## MgSnAs$_2$ (space group #122), P replacing Sn ($\mathrm{P_{Sn}}$)
ML-r2SCAN with HSE06 band edges results
remark: further charges may be stable
transition level above valence band (+1/0): 1.23 eV

## Cs$_4$MgBi$_2$ (space group #14), W replacing Bi ($\mathrm{W_{Bi}}$)
ML-DD-RSH-CAM results
remark: further charges may be stable
transition level above valence band (+1/0): 0.86 eV

## BaCa26(O2)27 (space group I4/mmm), O vacancy
ML-r2SCAN with HSE06 band edges results
remark: further charges may be stable
transition level above valence band (+1/0): 0.82 eV

## Ba$_3$Sb$_2$O$_6$ (space group #2), missing O atom ($\mathrm{v_{O}}$)
ML-DD-RSH-CAM results
remark: further charges may be stable
transition level above valence band (+1/0): 2.73 eV